Zn7MgNa8RbFr7S16 (No. 147) | ML-HSE06 | estimated bandgap: 3.05 eV
Pt (Fm-3m), dilute Ta solute | ML-r2SCAN | heat of solution ΔH_sol from the pure element: -3.84 eV
La2SiO5(100) (X1 oxyorthosilicate structure)–Rh(001) interface | ML-r²SCAN+rVV10 with HSE06 band edges | n-type Schottky barrier height: 3.08 eV
Cmcm CaPtO3(110) on P42/m PdS(101) | ML-r²SCAN+rVV10 with HSE06 band edges | E_v(film) - E_v(substrate): -0.17 eV
V5Rb3Fr2Se9S6 (No. 1) | ML-r2SCAN | optical dielectric constant calculated with r2SCAN: 5.45
Ti2Ca2Sr3N6 (No. 12) | ML-r2SCAN | K_0: 85 GPa
V2CaAs2 (No. 139) | ML-r2SCAN | K_0: 70 GPa
Ca3Ga6TePt2Rh3 (No. 47) | ML-r2SCAN | formation enthalpy: -0.82 eV per atom
Si0.9Al0.1O1.95/SiGe3 interface | ML-r²SCAN with hybrid band edges (remark: a learned potential made the glass; this method failed a lab check) | conduction-edge offset (insulator relative to the semiconductor): 3.94 eV
HfS2 monolayer contacted by In(001) | ML-r²SCAN+rVV10 | unrelaxed separation energy per unit area: 0.45 J m-2
bilayer NbCuSe3 | ML-r²SCAN+rVV10 (remark: this method failed a lab check) | work of adhesion: 0.339 J m-2
Ba2P7Cl (No. 15) | ML-r²SCAN+rVV10 | CBM effective mass: 1.06 m_0
Pt14Pd28Sn3GaAl2 (No. 6) | ML-r2SCAN | K_0: 201 GPa
amorphous La52Si29Sr9Al10 oxide | ML-r2SCAN (remark: a learned potential made the glass) | formation energy E_f: -3.44 eV per atom
glassy Ge36Sb4Te60 | ML-r2SCAN (remark: a learned potential made the glass) | ε_s: 32.6
BaGa2P4O14(01-1) slab (No. 2), from the bulk band edges | ML-HSE06 | E_vac − E_VBM: 9.13 eV